## MgIr (P-3, #147)
ML-PBEsol results
estimated E<sub>gap</sub>: 0.00 eV

## Sc<sub>3</sub>Mn<sub>3</sub>Al<sub>7</sub>Si<sub>5</sub> (P6<sub>3</sub>/mmc, #194)
ML-r2SCAN results
estimated E<sub>gap</sub>: 0.00 eV

## Cu<sub>6</sub>InSn (P4/mmm, #123)
ML-r2SCAN results
estimated E<sub>gap</sub>: 0.00 eV

## Na<sub>4</sub>Ce<sub>3</sub>Pr<sub>5</sub>Mn<sub>4</sub>Si<sub>3</sub> (Immm, #71)
ML-r2SCAN results
remark: 4f levels left out
estimated E<sub>gap</sub>: 0.00 eV

## Hf2Ti3Ga4 (P4/nmm)
ML-r2SCAN results
estimated E<sub>gap</sub>: 0.00 eV

## Y<sub>3</sub>Sc<sub>3</sub>Ga<sub>8</sub>Pt<sub>4</sub> (P4/mmm, #123)
ML-r2SCAN results
estimated E<sub>gap</sub>: 0.00 eV

## Mg4SbTe2I (I-42m)
ML-r2SCAN results
estimated E<sub>gap</sub>: 2.34 eV

## Li4Zn2GeSe2 (P-3m1)
ML-r²SCANh results
estimated E<sub>gap</sub>: 0.92 eV